These calculated values have been blurred a little, so none is exact

When Br(i) diffusion in zircon-type ZrSiO4 (1+ charge state) is calculated with approximate r²SCAN, the migration energy (Em) parallel to [0 0 1] is 0.25 eV.
We ran approximate r²SCAN on diffusion of Ti-site Ru via Ti vacancies in rock salt TiN (remark: The lowest form has the vacancy as far from the guest as the definition allows, so they may repel, and be kept together only by the definition) and found that its migration barrier for 3D diffusion is 3.46 eV.
When Ru(i) diffusion in zinc blende AlAs (2+ charge state) is calculated with approximate HSE06 (remark: At the highest saddle the closed shell isn't the lowest electronic state; If the spin changes on the way, to 2 unpaired electrons, the barrier in r2SCAN in the smaller cell could be as low as 2.23 eV; If the spin changes on the way, to 4 unpaired electrons, the barrier in r2SCAN could be as low as 2.14 eV; If the spin changes on the way, to 4 unpaired electrons, the barrier in HSE06 could be as low as 2.14 eV), the migration barrier for 3D diffusion is 2.63 eV.
We ran approximate r²SCAN on N(i) diffusion in tetragonal ZrO2 (3+ charge state) (remark: The lowest form's or the saddle's largest moves, in the smaller cell and then in HSE06, add up to over 0.8 Å, so HSE06's value is less sure) and found that its migration barrier for 3D diffusion is 1.12 eV.
When Co migration by the interstitial mechanism in Al2O3 in C2/m (θ-phase, charge 0, unpaired electrons: 1) is calculated with approximate HSE06, the migration energy (Em) parallel to [0 1 0] is 0.1 eV.
When Mo(i) diffusion in hexagonal La2O3 (6+ charge state) is calculated with approximate r²SCAN, the migration energy barrier Em parallel to the (0 0 1) plane is 1.63 eV.
When diffusion of C-site Al via C vacancies in diamond-cubic C (2- charge state, unpaired electrons: 1) is calculated with approximate r²SCAN (remark: The r2SCAN search in the smaller supercell gave a path whose top lies 0.2 eV above this path's highest saddle in that same cell), the migration barrier for 3D diffusion is 7.66 eV.
We ran approximate r²SCAN on F(i) diffusion in wurtzite BeO (1- charge state) and found that its migration energy barrier Em parallel to the (0 0 1) plane is 0.09 eV.
When Ta migration by the interstitial mechanism in LaAlO3 in R-3c (rhombohedral, charge +2, unpaired electrons: 1) is calculated with approximate r²SCAN, the migration barrier for 3D diffusion is 1.64 eV.
We ran approximate HSE06 on Ta(i) diffusion in rutile TiO2 (5+ charge state) (remark: r2SCAN's barrier changed by -0.34 eV from the smaller supercell to the larger, so it may not be converged in the cell's size; In r2SCAN another form that isn't compact lies up to 0.2 eV below the one that the barrier counts from) and found that its migration energy barrier Em parallel to the (0 0 1) plane is 1.67 eV.
When Cr(i) diffusion in β-Si3N4 (2+ charge state, unpaired electrons: 4) is calculated with approximate r²SCAN, the migration energy (Em) parallel to [0 0 1] is 0.13 eV.
We ran approximate r²SCAN on W migration by the interstitial mechanism in BAs in F-43m (zinc-blende, charge 0) (remark: In r2SCAN the search met a form with two or more host atoms on other elements' sites, 2.8 eV under the path's top) and found that its migration barrier for 3D diffusion is 3.79 eV.
When Au migration by the interstitial mechanism in MoS2 in P63/mmc (bulk 2H, charge +1) is calculated with approximate r²SCAN (remark: r2SCAN's barrier changed by -0.11 eV from the smaller supercell to the larger, so it may not be converged in the cell's size), the migration energy barrier Em parallel to the (0 0 1) plane is 0.68 eV.
When diffusion of B-site Ca via B vacancies in zinc blende BN (4- charge state) is calculated with approximate r²SCAN, the migration barrier for 3D diffusion is 4.06 eV.
When Co(i) diffusion in fluorite-type CaF2 (1+ charge state, unpaired electrons: 2) is calculated with approximate r²SCAN, the migration barrier for 3D diffusion is 1.72 eV.
When diffusion of Mg-site Sn via Mg vacancies in rock salt MgO (neutral charge state) is calculated with approximate r²SCAN, the migration barrier for 3D diffusion is 2.97 eV.
We ran approximate HSE06 on In migration by the interstitial mechanism in SnO2 in P42/mnm (rutile, charge +3) and found that its migration energy (Em) parallel to [0 0 1] is 0.03 eV.
We ran approximate HSE06 on H(i) diffusion in zircon-type HfSiO4 (1+ charge state) and found that its migration energy (Em) parallel to [0 0 1] is 0.37 eV.
We ran approximate r²SCAN on F(i) diffusion in WC-type TaN (remark: In r2SCAN a form with the displaced host atom further from the guest, or the host further rearranged, lies up to 1.2 eV below the lowest compact form) and found that its migration energy (Em) parallel to [0 0 1] is 4.12 eV.
When B(i) diffusion in α-quartz SiO2 (1- charge state) is calculated with approximate r²SCAN (remark: The r2SCAN search in the smaller supercell gave a path whose top lies 0.4 eV above this path's highest saddle in that same cell), the migration barrier for 3D diffusion is 2.3 eV.